| crystal | theory | remark | εs |
|---|---|---|---|
| amorphous 63.9In2O3·36.1SiO2 | ML-r²SCAN | a learned potential made the glass | 13.4 |
| amorphous 58.5ZrO2-39TiO2-2.6Bi2O3 (mol%) | ML-r²SCAN | a learned potential made the glass | 26.1 |